{"compound": "In7AlAs8", "space_group": "F-43m, cubic", "method": "ML-r2SCAN meta-GGA", "average linear thermal expansivity at room temperature [ppm/°C]": 5.4}
{"compound": "La2Bi", "space_group": "R-3m, rhombohedral", "method": "ML-r²SCAN+rVV10", "average linear thermal expansivity at room temperature [ppm/°C]": 10.7}
{"compound": "YTa26C27", "space_group": "P-3m1", "method": "ML-r²SCAN, quasi-harmonic to first order", "r²SCAN orientation-averaged coefficient of linear thermal expansion at room temperature [ppm/°C]": 6.2}
{"compound": "Rb3Po", "space_group": "Fm-3m, cubic", "method": "ML-r²SCAN+rVV10, quasi-harmonic to first order", "r²SCAN orientation-averaged coefficient of linear thermal expansion at room temperature [ppm/°C]": 36.3}
{"compound": "KAlBi", "space_group": "P21/m, monoclinic", "method": "ML-r²SCAN+rVV10, quasi-harmonic to first order", "r²SCAN orientation-averaged coefficient of linear thermal expansion at room temperature [ppm/°C]": 23.2}
{"compound": "TiPd2Zn", "space_group": "Pmmn, orthorhombic", "method": "ML-r²SCAN, quasi-harmonic to first order", "r²SCAN orientation-averaged coefficient of linear thermal expansion at room temperature [ppm/°C]": 12.3}
{"compound": "TaNiOs", "space_group": "Pnma, orthorhombic", "method": "ML-r²SCAN, quasi-harmonic to first order", "r²SCAN orientation-averaged coefficient of linear thermal expansion at room temperature [ppm/°C]": 6.9}
{"compound": "K2RaIrO4", "space_group": "I-4m2, tetragonal", "method": "ML-r²SCAN, quasi-harmonic to first order", "r²SCAN orientation-averaged coefficient of linear thermal expansion at room temperature [ppm/°C]": 17.3}
{"compound": "CsRbCa2As2", "space_group": "P4mm", "method": "ML-r²SCAN+rVV10, quasi-harmonic to first order", "r²SCAN orientation-averaged coefficient of linear thermal expansion at room temperature [ppm/°C]": 18.2}
{"compound": "Mg2Al7", "space_group": "C2/m, monoclinic", "method": "ML-r2SCAN meta-GGA", "average linear thermal expansivity at room temperature [ppm/°C]": 19.1}
{"compound": "Be4SrS5", "space_group": "Cmc21, orthorhombic", "method": "ML-r²SCAN, quasi-harmonic to first order", "r²SCAN orientation-averaged coefficient of linear thermal expansion at room temperature [ppm/°C]": 9.6}
{"compound": "Ti2AlN", "space_group": "C2/m, monoclinic", "method": "ML-r²SCAN, quasi-harmonic to first order", "r²SCAN orientation-averaged coefficient of linear thermal expansion at room temperature [ppm/°C]": 7.6}
{"compound": "ZrGa20Fe3Co18Pt", "space_group": "Cmc21, orthorhombic", "method": "ML-r²SCAN, quasi-harmonic to first order", "r²SCAN orientation-averaged coefficient of linear thermal expansion at room temperature [ppm/°C]": 12.2}
{"compound": "Y3RhAl3Ge2", "space_group": "P-62m, hexagonal", "method": "ML-r²SCAN, quasi-harmonic to first order", "r²SCAN orientation-averaged coefficient of linear thermal expansion at room temperature [ppm/°C]": 11.0}
{"compound": "Zn3CdSeS3", "space_group": "C2/c", "method": "ML-r²SCAN+rVV10", "average linear thermal expansivity at room temperature [ppm/°C]": 6.3}
{"compound": "Ti3WN6", "space_group": "R3, rhombohedral", "method": "ML-r2SCAN meta-GGA", "average linear thermal expansivity at room temperature [ppm/°C]": 7.5}
{"compound": "Sc3Si6N11", "space_group": "P4bm, tetragonal", "method": "ML-r2SCAN meta-GGA", "average linear thermal expansivity at room temperature [ppm/°C]": 2.9}
{"compound": "Y7B6C3NO3", "space_group": "R3m, rhombohedral", "method": "ML-r²SCAN, quasi-harmonic to first order", "r²SCAN orientation-averaged coefficient of linear thermal expansion at room temperature [ppm/°C]": 7.1}
{"compound": "Ti5Ge3", "space_group": "P63/mcm, hexagonal", "method": "ML-r2SCAN meta-GGA", "average linear thermal expansivity at room temperature [ppm/°C]": 8.6}
{"compound": "K3Sc(PO4)2", "space_group": "P-3m1, trigonal", "method": "ML-r²SCAN, quasi-harmonic to first order", "r²SCAN orientation-averaged coefficient of linear thermal expansion at room temperature [ppm/°C]": 16.2}
{"compound": "VNi", "space_group": "Pm-3m, cubic", "method": "ML-r2SCAN meta-GGA", "average linear thermal expansivity at room temperature [ppm/°C]": 9.5}
{"compound": "CsCu7", "space_group": "P-3m1, trigonal", "method": "ML-r²SCAN, quasi-harmonic to first order", "r²SCAN orientation-averaged coefficient of linear thermal expansion at room temperature [ppm/°C]": 20.1}
{"compound": "SmHfMg2Al3O10", "space_group": "C2", "method": "ML-r²SCAN, quasi-harmonic to first order", "r²SCAN orientation-averaged coefficient of linear thermal expansion at room temperature [ppm/°C]": 7.8}
{"compound": "In5N4", "space_group": "R-3m, rhombohedral", "method": "ML-r²SCAN, quasi-harmonic to first order", "r²SCAN orientation-averaged coefficient of linear thermal expansion at room temperature [ppm/°C]": 10.3}
{"compound": "Zr3AlAs", "space_group": "Cmcm, orthorhombic", "method": "ML-r2SCAN meta-GGA", "average linear thermal expansivity at room temperature [ppm/°C]": 7.9}
{"compound": "Ca6Al12Sb7As9", "space_group": "C2", "method": "ML-r²SCAN+rVV10", "average linear thermal expansivity at room temperature [ppm/°C]": 8.5}
{"compound": "Ba3BN3", "space_group": "P4/mmm, tetragonal", "method": "ML-r2SCAN meta-GGA", "average linear thermal expansivity at room temperature [ppm/°C]": 15.8}
{"compound": "Pb2CdS3", "space_group": "P21/m, monoclinic", "method": "ML-r²SCAN+rVV10", "average linear thermal expansivity at room temperature [ppm/°C]": 16.1}
{"compound": "Co3RhPd", "space_group": "Cmcm, orthorhombic", "method": "ML-r²SCAN+rVV10, quasi-harmonic to first order", "r²SCAN orientation-averaged coefficient of linear thermal expansion at room temperature [ppm/°C]": 11.6}
{"compound": "Lu2Cr7P9", "space_group": "R-3, rhombohedral", "method": "ML-r²SCAN, quasi-harmonic to first order", "r²SCAN orientation-averaged coefficient of linear thermal expansion at room temperature [ppm/°C]": 9.5}
{"compound": "Sc2Ga2Co4Ru", "space_group": "C222, orthorhombic", "method": "ML-r²SCAN, quasi-harmonic to first order", "r²SCAN orientation-averaged coefficient of linear thermal expansion at room temperature [ppm/°C]": 10.9}
{"compound": "InGaO3", "space_group": "P-1, triclinic", "method": "ML-r²SCAN+rVV10, quasi-harmonic to first order", "r²SCAN orientation-averaged coefficient of linear thermal expansion at room temperature [ppm/°C]": 4.6}